Properties predicted by machine learning.

According to ML-r²SCAN, CaAlSiH (#12) has a static dielectric constant ε$_0$ of 20.9.
According to ML-r²SCAN, RaPtF$_6$ (#148) has a static dielectric constant ε$_0$ of 6.6.